Predictions of a model fitted to DFT for real and hypothetical materials (not simulated directly):

Within ML-r2SCAN shifted to the HSE06 gap, Sr3Au2Al2O5 [P63cm, no. 185] is found to have an absorption coefficient at 589 nm from direct transitions of 0 per μm.
Ca3CdGe5O14 [P321, no. 150] was studied in ML-DFT (r2SCAN), where its equivalent Debye temperature for the first phonon frequency moment equals 715 K.